About these data: all values are estimated by a machine-learned model of the named method and are neither calculated nor measured. Some random noise has been added.

For the work of separation (relaxed separated slabs minus the joined interface, per unit area, with the impurity on its preferred side) for the interface between V(110) and Zr-terminated Zr2SnC(0001) containing Ti at 2/3 monolayer coverage (remark: this method has passed no lab check, and failed one on pairs that react), the ML-predicted r2SCAN+rVV10 value is 3.50 J/m2.
Using ML-predicted DFT (r2SCAN), we find that the dopant segregation energy (best interface site relative to the semiconductor interior, negative if the interface is preferred) for B on the Ge sublattice at the junction of Nb3Au2 and Ge(111) (remark: an idealized interface) is about -0.83 eV.
Turning to a film of In(101) on LiF(110) with Ti at an areal density of 6.7 nm^-2 at the interface (remark: not checked against measurements), the ML-predicted DFT (r2SCAN) relaxed film-substrate work of separation amounts to about 0.9 J/m2.
The ML-predicted DFT (r2SCAN) data give the relaxed separation work (lower of the values for leaving the impurity on the film or on the substrate) for an interface holding an amount of Zr equivalent to 0.20 ML between Cu(111) and MoO3(100) (remark: not checked against measurements) as 0.66 J/m2.
For the manganese–carbon complex (Mn(i)–C(F)) in cubic CaF2 (Fm-3m), the binding energy (positive if they attract) (between neutral defects) expected from ML-predicted hybrid DFT (HSE06) is 7.0 eV.
This section concerns a pair of adjacent defects in WSe2 monolayer comprising the Zr adatom and Sb substituting for Se, whose binding energy (energy released when two neutral defects form a neutral pair) in ML-predicted hybrid DFT (HSE06) is 1.1 eV.
Result for CuAu(101)/YB6(111) with Al at 6.1 atoms per nm² between film and substrate (remark: not checked against measurements), ML-predicted DFT (r2SCAN) level, film-substrate work of separation (including relaxation, with the impurity remaining on the surface where it is more stable): about 1.4 J/m2.
